Estimates for ideal, clean interfaces

Compound	Functional	Remark	W_sep [J/m2]
TmIn3(100) with a ScAl3(100) overlayer	ML-predicted r2SCAN+rVV10	-	1.97
InTe(111) with a Cr(110) overlayer	ML-predicted r2SCAN+rVV10	-	2.02
TiRu(111) with a VRh3(100) overlayer	ML-predicted r2SCAN+rVV10	-	5.04
Na(100) with a Ni2In3(10-10) overlayer	ML-predicted r2SCAN+rVV10	-	1.43
Ce(111) on Y-terminated aluminium diboride-structured YB2(11−21)	ML-predicted r2SCAN+rVV10	this method has passed no lab check, and failed one on pairs that react	1.94
P63/mmc Zr2InN(0001) on Pa-3 RuTe2(111)	ML-predicted r2SCAN+rVV10	this method failed a lab check: work of separation	3.43
Al(111) on Sr-terminated orthorhombic perovskite-structured SrZrO3(010)	ML-predicted r2SCAN+rVV10	this method failed a lab check: a work of adhesion's change between two substrates	1.11
Pm-3m HfRu(100) on Pm-3n V3Ge(110)	ML-predicted r2SCAN+rVV10	-	5.38
Pm-3m NbIr3(100) on Pbcn FeAl3Si2(001)	ML-predicted r2SCAN+rVV10	-	5.45
Pm-3m NdHg(100) on Pm-3m ScPd3(100)	ML-predicted r2SCAN+rVV10	-	3.42
Sr(10-11) with an Ag(111) overlayer	ML-predicted r2SCAN+rVV10	-	1.56
hexagonal CdSe(10-10) with a Sn(100) overlayer	ML-predicted r2SCAN+rVV10	this method failed a lab check: work of separation	0.53
TaS3(10-1) with a ZrB2(11-20) overlayer	ML-predicted r2SCAN+rVV10	-	1.27
Ag2F(01-11) with an Au(111) overlayer	ML-predicted r2SCAN+rVV10	-	1.67
TaO2(100) with a Ti2N(110) overlayer	ML-predicted r2SCAN+rVV10	-	2.56
YNiBi(100) with a NdCd(111) overlayer	ML-predicted r2SCAN+rVV10	this method failed a lab check: work of separation	2.09
P6/mmm TaB2(10-12) on P4/mmm TiAl(001)	ML-predicted r2SCAN+rVV10	-	5.54
HoRh(110) with a Ni2Si(100) overlayer	ML-predicted r2SCAN+rVV10	-	3.47
BaI2(001) with a Lu2Si2O7(010) overlayer	ML-predicted r2SCAN+rVV10	-	0.73
ScPdSb(110) with a BaZnOS(110) overlayer	ML-predicted r2SCAN+rVV10	-	1.58
AlGaAs2(001) [zincblende (100)] with a ZrGe(110) overlayer	ML-predicted r2SCAN+rVV10	this method failed a lab check: work of separation	1.47
Cmcm ScSi(010) on C2/m As2Te3(001)	ML-predicted r2SCAN+rVV10	this method failed a lab check: work of separation	1.71
NdS(100) with a PrCd(100) overlayer	ML-predicted r2SCAN+rVV10	-	1.17
Ti(0001) on Si3N4(0001) (α-silicon nitride structure)	ML-predicted r2SCAN+rVV10	this method failed its lab check	4.13
Te(10-10) with a HfSiO4(110) overlayer	ML-predicted r2SCAN+rVV10	-	0.28
Pbcn W2C(111) on Pm-3m MgPd(110)	ML-predicted r2SCAN+rVV10	-	3.05
Ti(0001) with a CoSi2(110) overlayer	ML-predicted r2SCAN+rVV10	-	4.96
Hf(0001) with a Zr2Si(101) overlayer	ML-predicted r2SCAN+rVV10	-	3.37
CuInSe2(110) with a LiZnP(110) overlayer	ML-predicted r2SCAN+rVV10	-	1.27
Fm-3m LiI(100) on P63mc InN(11-20)	ML-predicted r2SCAN+rVV10	-	1.18
P4/mmm CuAu(101) on Pm-3m FeCo(110)	ML-predicted r2SCAN+rVV10	-	3.2
Rb2S5(001) with a V3Si(110) overlayer	ML-predicted r2SCAN+rVV10	this method failed a lab check: work of separation	4.14